Estimates, from a fitted model

Columns: ML-estimated volume per atom [Å³/atom]; ML-estimated energy of formation [eV/atom]; ML-estimated thermal conductivity [W/(m K)]; ML-estimated polycrystalline bulk modulus [GPa]; ML-estimated modulus of rigidity [GPa]
BaAsH2CO5 12.65, -1.76, 1.3, 37.2, 19.0
CsSb3Se5 30.9, -0.48, 0.60, 21.5, 11.6
Na5Li2EuF10 [Pnma, no. 62] 12.49, -3.27, 2.1, 45.8, 24.2
AsSrClO2 18.12, -2.30, 1.5, 46.6, 23.3
Ba2GdBiS5 27.6, -1.83, 0.74, 48.3, 25.5
K2Cr2CuH4O10 12.55, -1.50, 1.5, 30.2, 14.4
Hf0.98Si0.02S3 20.3, -1.51, 4.4, 46.5, 27.4
NSb2 21.6, 0.22, 5.2, 47.5, 30.0
Br9Cs3Sc2 34.7, -2.11, 0.56, 14.3, 8.1
Pr4Al6Rh7 18.56, -0.87, 17, 115, 39.4
BaK2GeS4 27.4, -1.49, 1.2, 26.5, 13.4
K2V2SnH2O8 13.15, -2.08, 1.7, 49.3, 29.2
Mn0.8AgSn0.2O2 12.71, -1.35, 1.8, 123, 37.6
CsPS2O2 24.6, -1.65, 1.2, 13.6, 8.1
Sr1.99Ba0.01CoSbO6 12.28, -2.36, 3.0, 153, 66
MnTe4Rh2 22.8, -0.44, 4.3, 65, 30.4
Gd3Tb0.03Ga0.97O6 14.00, -3.46, 3.0, 144, 62
Tb4Ru7P6 15.94, -1.08, 13, 153, 94
Ca5Si4 25.5, -0.54, 2.3, 53, 33.2
Ce3InNiO7 13.79, -3.00, 2.2, 142, 56
Pd(AgF4)F 14.09, -1.32, 1.3, 31.4, 12.4
TiO0.23N0.77 9.69, -2.00, 40, 276, 166
GaK3Sb 38.6, -0.46, 0.9, 16.3, 7.8
TbC3O5As9H2 19.41, -0.57, 2.6, 23.2, 11.8